Machine-learning estimates, not calculations

| compound | space group | system | functional | result |
|---|---|---|---|---|
| rutile GeO2 | - | B interstitial carrying total charge +1 | ML-HSE06 | long-range migration barrier 1.53 eV |
| hexagonal SiC (carborundum) | P63mc, #186 | vanadium hopping between interstitial positions, 4H, doubly positive | estimated r2SCAN | migration barrier 3.07 eV |
| rock-salt MgO | - | O-site Br with an adjacent O vacancy in the +1 charge state | ML-HSE06 | energy barrier for diffusion (excluding formation) 4.58 eV |
| WSe2 | - | interstitial In atoms in charge state +1, bulk 2H | estimated HSE06 | rate-limiting migration barrier 1.44 eV |
| germanium | - | Au on Ge moving with a neighbouring V_Ge in charge state -1 | ML-estimated r2SCAN | migration barrier 1.07 eV |
| ZnTe | F-43m | C migration by the vacancy mechanism, zinc-blende, on Te's site, paired with a vacancy of Te, charge 0 | ML-estimated r2SCAN | diffusion barrier 1.9 eV |
| InGaAs2 | P-4m2 | W atom at an interstitial site in charge state +1, ordered zinc-blende | ML-predicted HSE06 | activation energy for migration 0.88 eV |
| zinc-blende InP | - | vacancy-mediated C_P (V_P partner), q = -2 | ML-predicted r2SCAN | migration energy 2.08 eV |
| Y3Al5O12 | Ia-3d | migration of interstitial Sr, garnet, charge +2 | ML-predicted r2SCAN | migration barrier 1.07 eV |
| θ-Al2O3 | - | As_Al–V_Al complex in charge state -1 | ML-estimated r2SCAN | hopping barrier for long-range diffusion 3.24 eV |
| TiO2 | - | diffusing Pt interstitials in the 0 charge state, rutile | ML-r2SCAN | activation energy for migration 1.09 eV |
| YF3 | Pnma | Pt migration by the interstitial mechanism, orthorhombic, charge 0 | ML-estimated r2SCAN | diffusion barrier 1.16 eV |
| CdTe | F-43m | La_Cd + V_Cd complex with charge -1, zinc-blende | surrogate r2SCAN | migration barrier 1.46 eV |
| SnO2 | P42/mnm | Si interstitial with charge +2, rutile | ML-estimated r2SCAN | kinetic barrier to long-range diffusion 1.06 eV |
| zinc-blende ZnSe | - | vacancy-assisted Ti on Zn sites (with V_Zn) in the 0 charge state | ML-estimated r2SCAN | migration barrier 1.56 eV |
| HfO2 | - | S substituting O and migrating via a O vacancy in charge state -2, polar orthorhombic | ML-r2SCAN | diffusion barrier 3.17 eV |